Source of all values: a machine-learned model estimating the named method's output, not calculations or measurements. Some random noise has been added.

In the case of the Fe_i defect at the plane of contact between PdCoO2 (delafossite) and Si(111) (remark: an idealized interface), the bulk-to-interface segregation energy from surrogate DFT-r2SCAN is -0.3 eV.
In this work, the energy of segregation (dopant at the optimal interface site minus dopant in the semiconductor) for La on Si(111) with Se on the Si sublattice at the interface (remark: an idealized interface) at the surrogate DFT-r2SCAN level is -1.2 eV.
Our surrogate DFT-r2SCAN estimate of the interface segregation energy (referenced to the dopant inside the semiconductor, negative if the best interface site attracts it) for the Sb/Si(001) heterointerface hosting a single Al interstitial (remark: an idealized interface) is about -2.5 eV.
When the Cr interstitial at an interface site in the Nb/Si(110) stack (remark: an idealized interface) is treated with surrogate DFT-r2SCAN, the interface segregation energy (referenced to the dopant inside the semiconductor, negative if the best interface site attracts it) is -2.4 eV.
The table lists the surrogate DFT-r2SCAN segregation energy (dopant energy at the best interface site minus that inside the semiconductor) for an interstitial W atom at the interface of Sn (white tin) on Si(001) (remark: an idealized interface) as -0.7 eV.
Surrogate DFT-r2SCAN predicts the segregation energy (energy change on moving the dopant from inside the semiconductor to its most stable interface site) for As on the Ge sublattice where Er5Si3 meets Ge(111) (remark: an idealized interface) to be -1.87 eV.
At the surrogate DFT-r2SCAN level, the solute segregation energy (energy with the dopant at its preferred interface site less that with it in the semiconductor) for Se on a host lattice site where HfGe (FeB type) meets Si(001) (remark: an idealized interface) is -2.8 eV.
For the bulk-to-interface segregation energy for one vanadium atom in an interstitial position at the SiGe(110) face beneath a layer of NiGe (MnP type) (remark: an idealized interface), the surrogate DFT-r2SCAN value is -2.11 eV.
Note on the Ag_i defect at an interface site in the VGe2/Si(111) stack (remark: an idealized interface): solute segregation energy (energy with the dopant at its preferred interface site less that with it in the semiconductor) with surrogate DFT-r2SCAN is -2.2 eV.
The surrogate DFT-r2SCAN result for the bulk-to-interface segregation energy of Pt3Si on SiGe(001) with one Na atom in an interstitial position at the interface (remark: an idealized interface) is -0.59 eV.
